## RaH2 (space group Pmmn), interstitial Cu, in the growth that favours it most
ML-r2SCAN with HSE06 band edges results
remark: further charges may be stable
energy of formation for net charge +2 with the electron chemical potential at the VBM: -1.58 eV

## AlBBaF2O3 (space group P-62c), Co incorporated on the Al sublattice, in the growth that favours it most
ML-r2SCAN with HSE06 band edges results
remark: further charges may be stable
energy of formation for net charge +2 with the electron chemical potential at the VBM: -1.00 eV

## Ta2O5 (space group C2/c), N on O's site, in the growth that favours it most
ML-r2SCAN with HSE06 band edges results
remark: further charges may be stable
energy of formation for net charge +2 with the electron chemical potential at the VBM: -1.43 eV

## AgInSSe (space group Cc), In vacancy, in the growth that favours it most
ML-r2SCAN+rVV10 with HSE06 band edges results
remark: further charges may be stable
energy of formation for net charge +2 with the electron chemical potential at the VBM: 2.36 eV

## CaO6Sr2Te (space group C2/m), Ca vacancy defect, in the growth that favours it most
ML-r2SCAN with HSE06 band edges results
remark: further charges may be stable
energy of formation for net charge +2 with the electron chemical potential at the VBM: 1.28 eV

## Ga2NiS4 (space group I-4), interstitial Ga, in the growth that favours it most
ML-r2SCAN with HSE06 band edges results
remark: further charges may be stable
energy of formation for net charge +2 with the electron chemical potential at the VBM: -0.01 eV

## Al2AsSb (space group P-4m2), Rh incorporated on the Al sublattice, in the growth that favours it most
ML-r2SCAN+rVV10 with HSE06 band edges results
remark: further charges may be stable
energy of formation for net charge +2 with the electron chemical potential at the VBM: 2.82 eV

## ScVO2(SeO3)2 (space group P21/c), N on O's site, in the growth that favours it most
ML-r2SCAN with HSE06 band edges results
remark: further charges may be stable
energy of formation for net charge +2 with the electron chemical potential at the VBM: 2.78 eV

## MgSe (space group Fm-3m), Co on Mg's site, in the growth that favours it most
ML-r2SCAN with HSE06 band edges results
remark: further charges may be stable
energy of formation for net charge +2 with the electron chemical potential at the VBM: 0.40 eV

## GaO4Sb (space group I4/m), Ga vacancy defect, in the growth that favours it most
ML-r2SCAN with HSE06 band edges results
remark: further charges may be stable
energy of formation for net charge +2 with the electron chemical potential at the VBM: 4.04 eV

## Bi2S3 (space group Cc), S vacancy defect, in the growth that favours it most
ML-r2SCAN+rVV10 with HSE06 band edges results
remark: further charges may be stable
energy of formation for net charge +2 with the electron chemical potential at the VBM: -1.60 eV

## Hf2S6Ti (space group C2/m), Ti vacancy defect, in the growth that favours it most
ML-r2SCAN+rVV10 with HSE06 band edges results
remark: further charges may be stable
energy of formation for net charge +2 with the electron chemical potential at the VBM: 1.92 eV

## As4InK3 (space group P-43m), K vacancy defect, in the growth that favours it most
ML-r2SCAN+rVV10 with HSE06 band edges results
remark: further charges may be stable
energy of formation for net charge +2 with the electron chemical potential at the VBM: 1.31 eV

## O12Sc6Se (space group R-3), Sc vacancy defect, in the growth that favours it most
ML-r2SCAN+rVV10 with HSE06 band edges results
remark: further charges may be stable
energy of formation for net charge +2 with the electron chemical potential at the VBM: 2.64 eV

## AsBeGeP (space group I212121), Ge vacancy defect, in the growth that favours it most
ML-r2SCAN with HSE06 band edges results
remark: further charges may be stable
energy of formation for net charge +2 with the electron chemical potential at the VBM: 1.99 eV

## HgMg3Se4 (space group Pmn21), Se on the Hg site, in the growth that favours it most
ML-r2SCAN+rVV10 with HSE06 band edges results
remark: further charges may be stable
energy of formation for net charge +2 with the electron chemical potential at the VBM: 0.48 eV

## Al12Ga2InSb15 (space group P-1), Sb on the Al site, in the growth that favours it most
ML-r2SCAN with HSE06 band edges results
remark: further charges may be stable
energy of formation for net charge +2 with the electron chemical potential at the VBM: 0.31 eV

## Ba2CaTe3 (space group P-3m1), Ca vacancy defect, in the growth that favours it most
ML-r2SCAN+rVV10 with HSE06 band edges results
remark: further charges may be stable
energy of formation for net charge +2 with the electron chemical potential at the VBM: 1.63 eV

## Ag5As4Cs5Zn (space group P2/m), interstitial As, in the growth that favours it most
ML-r2SCAN with HSE06 band edges results
remark: further charges may be stable
energy of formation for net charge +2 with the electron chemical potential at the VBM: 1.25 eV

## GeInLaS4 (space group P21), Fe incorporated on the Ge sublattice, in the growth that favours it most
ML-r2SCAN+rVV10 with HSE06 band edges results
remark: further charges may be stable
energy of formation for net charge +2 with the electron chemical potential at the VBM: 1.00 eV

## AlCu2InS4 (space group I-42m), Er incorporated on the Cu sublattice, in the growth that favours it most
ML-r2SCAN with HSE06 band edges results
remark: further charges may be stable
energy of formation for net charge +2 with the electron chemical potential at the VBM: 0.52 eV

## GaP (space group P63mc), P on the Ga site, in the growth that favours it most
ML-r2SCAN+rVV10 with HSE06 band edges results
remark: further charges may be stable
energy of formation for net charge +2 with the electron chemical potential at the VBM: 0.13 eV

## GeO2 (space group P42/mnm), C on O's site, in the growth that favours it most
ML-r2SCAN with HSE06 band edges results
remark: further charges may be stable
energy of formation for net charge +2 with the electron chemical potential at the VBM: 1.69 eV

## AgGaTe2 (space group I-42d), interstitial Te, in the growth that favours it most
ML-r2SCAN+rVV10 with HSE06 band edges results
remark: further charges may be stable
energy of formation for net charge +2 with the electron chemical potential at the VBM: 1.86 eV